A machine-learned model estimated all of the following values to approximate the stated functional; they are not calculations or measurements. Some random noise has been added.

The ML-estimated HSE06 prediction for the neutral-pair binding energy of a single Nb interstitial in the first coordination shell of O at an interstitial site in hafnon, HfSiO4 is 5.8 eV.
The ML-estimated HSE06 defect-pair binding energy (all species neutral, positive for attraction) for the Bi-on-P substitution immediately neighbouring C at a site normally held by In in zinc-blende InP is about 1.0 eV.
Going by ML-estimated HSE06, the binding energy (neutral pair relative to its separate neutral parts, positive if bound) for the nearest-neighbour configuration of the W adatom and an adsorbed Cr atom in monolayer MoS2 should be about 2.9 eV.
As for a pair of adjacent defects in BAs comprising Sb occupying one B site and H at an interstitial site, the association energy (energy released on pairing, with all species neutral) with ML-estimated HSE06 comes out at 0.7 eV.
For one C atom in place of a host O atom paired with an interstitial Co atom at nearest-neighbour distance in hafnon, HfSiO4, the pair dissociation energy (energy needed to split the neutral pair into isolated neutral defects) expected from ML-estimated HSE06 is 5.2 eV.
In this work, the binding energy (neutral pair relative to its separate neutral parts, positive if bound) for the Zr adatom and Ge substituting for Te side by side in monolayer MoTe2 at the ML-estimated HSE06 level is about 0.03 eV.
According to ML-estimated HSE06, the binding energy for an interstitial Ru atom as a nearest neighbour of Pt at an interstitial site in ZnTe (remark: all defects neutral) equals 1.4 eV.
According to ML-estimated HSE06, the pair dissociation energy (energy needed to split the neutral pair into isolated neutral defects) for a pair of adjacent defects in hafnon, HfSiO4 comprising vanadium occupying one Hf site and a vacancy on the O sublattice equals 1.2 eV.
System: the B interstitial and Sr occupying one Ga site on neighbouring sites in zinc-blende GaP; functional: ML-estimated HSE06; neutral-state binding energy: 2.4 eV.
Evaluating the defect binding energy (pair and separate parts all uncharged, positive means bound) for a single S interstitial next to a single Cd atom replacing In in In0.5Ga0.5As, with In and Ga in alternate (001) planes (the real alloy is mostly random) with ML-estimated HSE06 gives 0.6 eV.
Q: What is the ML-estimated HSE06 pair binding energy for the nearest-neighbour pair of Ru at an interstitial site and H at a site normally held by Se in ZnSe (remark: all defects neutral)? A: 2.1 eV.
System: the 1NN complex of an interstitial N atom with substitutional C on the Sr site in SrTiO3; functional: ML-estimated HSE06; binding energy (cost of moving the two defects far apart, all species neutral): 5.3 eV.
For α-quartz SiO2 containing a single Sb atom replacing Si and the B_i defect as nearest neighbours, ML-estimated HSE06 gives the neutral-pair binding energy (positive when the pair is more stable than its separate neutral parts) as 4.5 eV.
Within ML-estimated HSE06, the pairwise binding energy for the Hf_i defect captured by a vacant Ga site in GaAs (F-43m) (remark: all defects neutral) comes to 4.4 eV.
